Estimated by a model fitted to DFT

zinc blende InP, (Be_i + Na_i) complex
functional: ML-estimated HSE06
remark: shallow levels aren't counted
ε(3+/+) − E_v: 0.93 eV

rock salt TiC, tantalum–vacancy pair moving on the titanium sublattice
functional: estimated r²SCAN
migration barrier: 5.27 eV

monoclinic HfO2 in P21/c, P on O's site next to interstitial Na
functional: estimated HSE06
remark: shallow levels aren't counted
ε(4+/2+) − E_v: 2.18 eV

alpha-Al2O3 in R-3c, Ag on Al's site next to interstitial Cl
functional: surrogate HSE06
complex binding energy (positive means attraction) for Ag_Al′′ + Cl_i× -> (Ag_Al-Cl_i)′′: 0.68 eV

2H-MoS2 in P63/mmc, Be on Mo's site next to interstitial Fe
functional: ML-predicted HSE06
complex binding energy (positive means attraction) for Be_Mo′′ + Fe_i• -> (Be_Mo-Fe_i)′: 2.43 eV

wurtzite ZnO, interstitial ruthenium diffusion, q=+3
functional: ML-HSE06
migration barrier: 1.22 eV

quartz (SiO2) in P3221, #154, (Fe_Si + Fe_Si) complex
functional: ML-predicted HSE06
remark: shallow levels aren't counted
ε(-/2-) − E_v: 3.63 eV

zinc-blende SiGe in F-43m, S on Ge's site next to interstitial K, an ordered alloy
functional: ML-predicted HSE06
remark: shallow levels aren't counted
ε(+/0) − E_v: 1.04 eV

cubic Sc2O3, (Br_O + C_O) complex
functional: ML-estimated HSE06
complex binding energy (positive means attraction) for Br_O• + C_O′′ -> (Br_O-C_O)′: 1.08 eV

3C-SiC in F-43m, #216, (Be_Si + Ta_C) complex
functional: surrogate HSE06
complex binding energy (positive means attraction) for neutral pair from neutral constituents: 4.35 eV

beta-Ga2O3 in C2/m, B on Ga's site next to a vacancy of Ga
functional: ML-estimated HSE06
complex binding energy (positive means attraction) for B_Ga× + V_Ga• -> (B_Ga-V_Ga)•: 0.17 eV

2H-WS2 in P63/mmc, vacancy of W next to interstitial O
functional: surrogate HSE06
complex binding energy (positive means attraction) for neutral pair from neutral constituents: 1.35 eV